Learned estimates of DFT results for known or invented materials:

* tetragonal Ag₃GeTe₄ (I4̄2m, #121): ML-r2SCAN+rVV10 shear modulus G 9.2 GPa